crystal & space group & case & functional & remark & result \\
\hline
Sc8Ta3Ga3BC12 & P2/m, No. 10 & - & ML-DFT (r2SCAN) & - & estimated E_gap 0.00 eV \\
MgSnAs2 & I-42d, No. 122 & antimony dopant on a tin site & ML-hybrid DFT (HSE06) & further charges may be stable & ε(0/+1) − E_v 1.24 eV \\